README: all listed values are machine-learned estimates of what the stated method would give and should not be cited as calculations or measurements. Some random noise has been added.

ML-estimated HSE binding energy for neutral pair from neutral constituents (positive means attraction) for the Fe_i–Zr_i pair in h-BN (P63/mmc, No. 194): 2.30 eV.
If you need the energy of segregation (dopant at the optimal interface site minus dopant in the semiconductor) for substitutional As at the Ge (100) face beneath a layer of amorphous Al2Si2O7 (remark: an idealized interface; a learned potential made the glass), ML-estimated r²SCAN gives -0.3 eV.
For a film of K (110) on Ti-terminated Ti2AlN (0001) with C at an areal density of 13.1 nm^-2 at the interface (remark: this method has passed no lab check, and failed one on pairs that react), the interfacial work of separation at the ML-estimated r2SCAN+rVV10 level of theory is about 1.73 J/m^2.
Based on ML-estimated HSE, the binding energy (positive if they attract) (between neutral defects) for the As-Ta pair (As_O–Taᵢ) in HfZrO₄ (Pc, ordered alloy) is estimated at about 4.2 eV.
The value we adopt for the ML-estimated HSE association energy for neutral defects (positive = bound) of interstitial zinc neighboring a beryllium dopant on a zinc site in ZnO is about 0.8 eV.
